Machine-learning estimates, not calculations

Within ML-estimated r2SCAN+rVV10, R32 Ni3Se2(10-11) on Fm-3m Ag(100) is found to have a separation work of 1.34 J/m².
Within ML-estimated r2SCAN+rVV10, Ti2AlN(0001) on a Nb3Au(110) substrate is found to have a separation work of 4.51 J/m².